# A fitted model's guesses (not first-principles results)

crystal & space group & functional & r2SCAN gap without the coupling [eV] \\
\hline
K$_2$Sc$_2$S(BiS$_3$)$_2$ & P321 & ML-r2SCAN & 2.0 \\
CdZn$_2$Te$_3$ & Cc & ML-r2SCAN & 1.6 \\
Cu$_6$TaVTe$_8$ & P-4m2 & ML-r2SCAN & 0.8 \\
K$_2$SrBr$_4$ & Pbam & ML-r2SCAN & 5.0 \\
Mg$_3$Sc$_2$Tl$_2$W$_3$O$_{16}$ & P2$_1$3 & ML-r2SCAN & 3.8 \\
Cs$_2$SnMo$_4$H$_{12}$W$_2$N$_{18}$ & P-1 & ML-r2SCAN & 2.0 \\
Nb$_3$ICl$_7$ & P3m1 & ML-r2SCAN & 0.6 \\
K$_3$Sc(AsO$_4$)$_2$ & P-3 & ML-r2SCAN & 4.8 \\
K$_2$Li$_3$AlO$_4$ & Ibam & ML-r2SCAN & 5.0 \\
Tl3SbSc2Se6 & C2/m & ML-r2SCAN & 0.6 \\
NH4PbCl3 & R3 & ML-r2SCAN & 3.0 \\
GeTa2O6 & R3 & ML-r2SCAN & 3.1 \\